ML-r²SCAN gives La3Mg2Ir2As4 (space group Immm) a stiffness coefficient c66 of 56.5 GPa. ML-r²SCAN predicts that ScZrGa2 (space group Amm2, No. 38) has a stiffness coefficient c66 of 111.8 GPa. ML-r2SCAN+rVV10 gives BaTa2InMoRh (space group P4/nmm, No. 129) a stiffness coefficient c66 of 63.7 GPa. ML-r²SCAN predicts that Se3RhRu2 (space group P4/mmm, No. 123) has a stiffness coefficient c66 of 64.7 GPa. ML-r²SCAN gives Sc2Pd2As3 (space group Cmcm) a stiffness coefficient c66 of 36.5 GPa. ML-r²SCAN gives Sr2GeAu3Na4 (space group P-4m2, No. 115) a stiffness coefficient c66 of 14.0 GPa. ML-r2SCAN+U+rVV10 gives Te10H20CuO12 (space group P-1, No. 2) a stiffness coefficient c66 of 11.0 GPa. ML-r²SCAN predicts that HfAg2 (space group Imma, No. 74) has a stiffness coefficient c66 of 38.6 GPa.